Output of a DFT surrogate for possibly hypothetical materials (not simulated directly):

We ran ML-r2SCAN on the (112) surface of MgRh4Zn8 (I4/mmm) and found that its adsorption energy of O by r2SCAN is -0.14 eV. When Nb5Si3P (P63/mcm, hexagonal) is calculated with ML-r2SCAN, the bulk modulus is 202 GPa. We ran ML-r2SCAN on K4FeTe3 (C2/m, monoclinic) and found that its hole mass is 16.7 m_e. We ran ML-r2SCAN with HSE06 band edges on a C(As) center in CuGa3As2Se2 (P-4m2, tetragonal) (at the defect's most favorable μ limit) (remark: further charges may be stable) and found that its formation energy with Fermi level in mid gap is 1.69 eV. When the Ga–La antisite pair in La3GaC (Pm-3m, cubic) (charge: 0) is calculated with ML-r2SCAN+rVV10, the energy to exchange two nearby atoms is 3.75 eV. We ran ML-r2SCAN on ZnSnAs2Pt8 (Pnma, orthorhombic) and found that its shear modulus is 48.9 GPa. When the CaAl2/AlN(000-1) interface is calculated with ML-r2SCAN, the interface energy is 1.56 J/m². We ran an ML model of the study of a defect (r2SCAN+rVV10, against HSE06's band edges) on a C(Se) center in Mg2CdSeS2 (Cmc21, orthorhombic) (remark: further charges may be stable) and found that its defect's formation energy in mid-gap, under the growth that favours it is 4.51 eV. When Sr3CaTaNbO9 (P3m1, trigonal) is calculated with ML-r2SCAN, the formation energy is -3.25 eV per atom. When O on Te's site in BaTe3 (P-421m) (in the growth that favours it most) is calculated with ML-r2SCAN+rVV10 with HSE06 band edges (remark: further charges may be stable), the formation energy with Fermi level in mid gap is 1.51 eV. When Rb2KNa2ReO6 (P21/m, monoclinic) is calculated with ML-r2SCAN, the hole mass is 9.8 m_e. When YCa8Mg4 (I4/mmm, tetragonal) is calculated with ML-r2SCAN, the plasma frequency is 2.96 eV.